Predictions of a model fitted to DFT for materials that may not exist (not simulated directly):

We ran ML-r2SCAN+rVV10 on the monoclinic ScTaO4(010)/cubic GaN(111)B interface, lattice match 3 (remark: this method failed a lab check) and found that its work per unit area to separate the interface into two free surfaces is 2.02 J/m².

When the Cr(110)/paratellurite-structured TeO2(101) interface is calculated with ML-r2SCAN+rVV10 with HSE06 band edges, the barrier height Φ_Bn is 1.63 eV.

When tetragonal Rh5Sc4Ti in P4/mmm is calculated with ML-r²SCAN, the intrinsic resistivity at 300 K is 10.6 μΩ·cm.

When Al0.125Ga0.875As0.4375Sb0.5625/HgZnSe (Hg fraction 0.5625) (substrate: GaAs(001)) is calculated with ML-HSE06 + SOC (remark: this method failed a lab check), the valence band offset (Al0.125Ga0.875As0.4375Sb0.5625 relative to Hg0.5625Zn0.4375Se) is 0.87 eV.

We ran ML-RPBE on tetragonal C2CoMoSiTa6 (101) in P4/mcc and found that its DFT (RPBE) adsorption energy for O* is -2.19 eV.

When the hexagonal MnAs(10-10)/tetragonal ZrSiO4(110) interface is calculated with ML-r2SCAN+rVV10 (remark: this method failed a lab check), the work per unit area to separate the interface into two free surfaces is 0.48 J/m².

We ran ML-r2SCAN+U on orthorhombic Ca3CoMnO8 in Cmmm and found that its B_0 is 132 GPa.

We ran ML-r2SCAN+rVV10 on Ho3Si2S8Br in P-1 (remark: 4f levels left out) and found that its estimated bandgap energy is 2.90 eV.

We ran ML-HSE06 + SOC on Ge/Ge (substrate: Si0.21875Ge0.78125(001)) (remark: this method failed a lab check) and found that its conduction band offset (second layer relative to the first layer) is 0.00 eV.

When InGaAs (In fraction 0.25)/ZnCdS (Zn fraction 0.6875) (substrate: InP(001)) is calculated with ML-HSE06 + SOC (remark: this method failed a lab check), the valence band offset (In0.25Ga0.75As relative to Zn0.6875Cd0.3125S) is 1.21 eV.

When Bi2Te3 monolayer contacted by Sc(0001) is calculated with ML-r2SCAN+rVV10, the unrelaxed work of adhesion is 3.70 J/m².

When the Ge(110)/NbRh interface is calculated with ML-r2SCAN with HSE06 band edges (remark: this method failed a lab check), the barrier height Φ_Bn is 0.57 eV.